Machine-learning estimates, not calculations

ML-predicted HSE06 predicts that the Ag_Zn-As_S pair in zinc-blende ZnS has a stabilization energy of the pair in Ag_Zn(0) + As_S(+1) → Ag_Zn–As_S(+1) of 0.64 eV.
ML-estimated HSE06 predicts that zirconium on the tungsten site next to a V_W vacancy in bulk 2H-WSe2 has a neutral complex dissociation energy of 1.15 eV.
ML-HSE06 predicts that Li substituting for Ga as a nearest neighbour of Y occupying one Ga site in wurtzite GaN (space group P63mc) has a binding energy with pair and constituents neutral of 0.35 eV.
ML-predicted HSE06 gives Ba on C's site next to Ti on Si's site in 4H-SiC a binding energy of the neutral pair of 1.37 eV.
surrogate HSE06 predicts that a nearest-neighbor pair of an oxygen atom at an interstitial site and niobium substituting for indium in InGaZnO4 (space group P2/m) (an ordered alloy) has a binding energy of the complex formed via Nb_In(+2) + O_i(-2) → Nb_In–O_i(0) of 2.09 eV.
ML-estimated HSE06 gives a complex of a cobalt atom at an interstitial site and an extra, interstitial nitrogen atom in diamond cubic Si an energy released by the reaction Co_i(+1) + N_i(0) → Co_i–N_i(+1) of 0.89 eV.
estimated HSE06 gives a single O interstitial as a nearest neighbour of the C-on-Zr substitution in monoclinic ZrO2 a fixed-charge binding energy for C_Zr(+1) + O_i(+2) → C_Zr–O_i(+3) of 0.94 eV.
ML-HSE06 gives substitutional Ti on the Hf site immediately neighbouring substitutional In on the Zr site in HfZrO4 (space group Pc) (an ordered alloy) a pair binding energy at total charge +1 of 0.3 eV.
surrogate HSE06 gives the Li_In-Si_In pair in zinc-blende InP (space group F-43m) a binding energy evaluated at the valence band's top of 0.32 eV.
surrogate HSE06 gives In on the Zr site next to P substituting for Zr in zircon, ZrSiO4 a binding energy of the neutral pair of 4.95 eV.
surrogate HSE06 gives a Ga_Al substitution next to a Zn atom occupying an Al site in zinc-blende AlAs a binding energy (positive if they attract) (between neutral defects) of -0.01 eV.
ML-HSE06 predicts that Sn in place of one Ca atom beside substitutional Cl on the F sublattice in CaF2 (space group Fm-3m) has an energy released by the reaction Cl_F(0) + Sn_Ca(-2) → Cl_F–Sn_Ca(-2) of 0.95 eV.
ML-estimated HSE06 predicts that the nearest-neighbour configuration of one Cd atom in place of a host Be atom and the In-on-Be substitution in wurtzite BeO has a stabilization energy of the pair in Cd_Be(+1) + In_Be(+1) → Cd_Be–In_Be(+2) of -0.64 eV.
ML-HSE06 gives the Ge_Y-Ni_i complex in bixbyite Y2O3 a binding energy (positive if they attract) (Ge_Y(+1) + Ni_i(+2) → Ge_Y–Ni_i(+3)) of 0.3 eV.
surrogate HSE06 predicts that the N monovacancy next to Mn occupying one Al site in wurtzite AlN has a complex binding energy, Mn_Al(+1) + v_N(+2) → Mn_Al–v_N(+3) of 0.35 eV.
surrogate HSE06 gives the La-on-Hf substitution as a nearest neighbour of O at an interstitial site in polar orthorhombic HfO2 (space group Pca21) a binding energy at E_F = the host's own trapped hole's level of 0.51 eV.
surrogate HSE06 gives a complex of the Si_Ga substitutional defect and the N interstitial at nearest-neighbour separation in zinc-blende GaSb a binding energy (positive if they attract) (Fermi level at the conduction band's bottom) of 0.71 eV.
ML-HSE06 gives the first-neighbour pair formed by substitutional P on the Si site and Sn at a site normally held by Si in β-Si3N4 a fixed-charge binding energy for P_Si(-1) + Sn_Si(-2) → P_Si–Sn_Si(-3) of -0.05 eV.
ML-predicted HSE06 predicts that Li substituting for Ga next to a vacancy left by a missing Ga atom in monoclinic Ga2O3 has a neutral complex dissociation energy of 1.56 eV.
surrogate HSE06 gives Hf on Al's site next to Li on Al's site in α-Al2O3 a binding energy for E_F pinned at the conduction band's bottom of -0.42 eV.
ML-estimated HSE06 predicts that Mg on C's site next to interstitial K in diamond (C) has an energy lowering upon pairing, Mg_C(-1) + K_i(+1) → Mg_C–K_i(0) of 2.74 eV.
ML-estimated HSE06 predicts that a complex of Be on the Zn site and Ca in place of one Zn atom in wurtzite ZnO has a binding energy (Fermi level at mid-gap) of 0.18 eV.
ML-HSE06 gives the first-neighbour pair formed by interstitial Co and an extra O atom between lattice sites in h-BN (space group P63/mmc) a Fermi-level-dependent binding energy at mid-gap of 1.95 eV.
ML-estimated HSE06 gives a nearest-neighbor pair of the Ga vacancy and In in place of one Ga atom in zinc-blende GaP (space group F-43m) a binding energy (Fermi level at the valence band's top) of 0.15 eV.